Crystal, Space group, System, Method, Remark, Result
ScI₃ in bilayer form, -, -, ML-r2SCAN+rVV10, this method failed a lab check, work of separation W_sep 0.19 J/m²
Mg₃Al₂Sn₃O₁₂, #230, -, ML-r2SCAN, -, bulk elastic modulus 142 GPa
melt-quenched amorphous 54Ta₂O₅-26Bi₂O₃-20Ga₂O₃ (mol%), -, -, ML-r2SCAN, a learned potential made the glass, low-frequency dielectric constant 20
"tetragonal CaWO₄(001) covered by tetragonal CuAlSe₂(103), coincidence cell 2", -, -, ML-r2SCAN+rVV10, this method failed a lab check, W_sep 0.7 J/m²
K2SrNpS4, R3m, at 300 K, ML-r2SCAN, -, lattice thermal conductivity without isotope scattering 3.1 W/m-K
YMgNi₃Ru₃, #7, -, ML-r2SCAN, -, estimated electronic band gap 0.0 eV
Ba₅CuSi₄Pt₁₂Au₆, #200, -, ML-r2SCAN, -, bare plasma frequency ωpl 2.7 eV
GaMnF₄·H₂O, #15, -, ML-r2SCAN+U, -, conduction-band effective mass 0.8 m_0
V(110)/Na₂O(110) interface, -, -, ML-r2SCAN+rVV10 with HSE06 band edges, -, Schottky barrier Φn -0.1 eV
Ca₂Te₃O₈(111), #15, from the bulk band edges, ML-HSE06, -, E_vac − E_VBM 6.7 eV
K₂LiAlP₂, #72, P on the Al site, ML-HSE06, further charges may be stable, (0/-1) defect level above the top of the valence band 2.1 eV
Cu₁₀Te₄S₁₃, #8, "interstitial N atom, defect formation energy minimized over growth conditions", ML-r2SCAN with HSE06 band edges, further charges may be stable, defect formation energy at mid-gap 3.2 eV
Si/GaAs on a (001) Ge substrate, -, -, ML-HSE06 + SOC, this method failed a lab check, conduction band offset ΔEc (positive if lower in the first layer) 0.7 eV
Ac₃Cu₄B₄(114), #71, -, ML-r2SCAN, -, E_vac − EF 2.9 eV
VPd2 on InAlP2(110), -, -, ML-r2SCAN with HSE06 band edges, this method failed a lab check, Schottky barrier Φn 1.1 eV
KCuRh₂Br₈, #2, -, ML-r2SCAN+rVV10, -, conduction-band effective mass 2.1 m_0